Approximate values from a learned model:

When C18H16O5 (space group C2/m) is calculated with ML-HSE06, the predicted band-gap energy is 3.45 eV.
When amorphous Si7Te69S24 is calculated with ML-r2SCAN+rVV10 (remark: a learned potential made the glass), the density is 4.83 g/cm3.
When Cl on O's site in TaSbO4 (space group Pna21) is calculated with an ML model of the study of a defect (r2SCAN, against HSE06's band edges) (remark: further charges may be stable), the ΔHf of the defect at EF = E_VBM + Eg/2 in its most favorable growth limit is 1.42 eV.
We ran ML-r2SCAN on the (01-12) surface of Nb12SnTi3 (space group R-3c) and found that its surface energy is 2.20 J/m².
We ran ML-r2SCAN with HSE06 band edges on a Tl antisite on the Zn site in CuS₄TlZn₂ (space group I4̄2m) (remark: further charges may be stable) and found that its (+1/0) defect level above the top of the valence band is 1.26 eV.
When Zn7Ti8SnO24 (space group I-4m2) is calculated with ML-r2SCAN, the ε_elec from r2SCAN is 5.56.
When monolayer GaTe on TiN(100) is calculated with ML-r2SCAN+rVV10, the unrelaxed work of adhesion is 0.53 J/m².
We ran ML-HSE06 on S₂SeSr₃ (space group P3̄m1) and found that its predicted band-gap energy is 3.14 eV.
When a (111) slab of Cr₄P (space group Fdd2) is calculated with ML-r2SCAN, the r²SCAN adsorption energy of H is -0.99 eV.
When B₄Mn₈Nb₁₁W (space group Imm2) is calculated with ML-r2SCAN, the shear elastic modulus is 109 GPa.
We ran ML-r2SCAN+rVV10 on C₁₆H₁₂O₂S₂ (space group P2₁/c) and found that its bulk modulus K is 12.4 GPa.
When the MoCa/amorphous HfO₂ interface is calculated with ML-r2SCAN (remark: a learned potential made the glass; this method failed a lab check), the effective work function is 3.27 eV.
We ran ML-r2SCAN with HSE06 band edges on the YAg/O-terminated diamond(001) metal-semiconductor junction (remark: this method failed a lab check) and found that its Ec − EF at the interface is 4.14 eV.
We ran ML-r2SCAN with HSE06 band edges on the Hf/6H-SiC(0001̄) metal-semiconductor junction (remark: this method failed a lab check) and found that its Ec − EF at the interface is 0.49 eV.
When BeCsS₃V (space group Pnma) is calculated with ML-r2SCAN, the isotopically pure average lattice thermal conductivity at 300 K (r2SCAN, BTE) is 2.85 W m⁻¹ K⁻¹.
We ran an ML model of a dielectric-dependent hybrid with spin–orbit coupling on the interface of β-Ga₁.₅In₀.₅O₃ with β-AlGaO₃ grown on β-Ga₂O₃(001) (remark: this method failed a lab check) and found that its conduction band lineup (β-AlGaO₃ measured from β-In₀.₅Ga₁.₅O₃) is 1.24 eV.